{"compound": "In0.3125Al0.6875As/In0.75Al0.125Ga0.125As0.75Sb0.25 heterojunction on In0.8125Al0.1875As(001)", "method": "ML-HSE06 with spin–orbit coupling", "remark": "this method failed a lab check", "valence band offset (In0.3125Al0.6875As relative to In0.75Al0.125Ga0.125As0.75Sb0.25) [eV]": -0.42}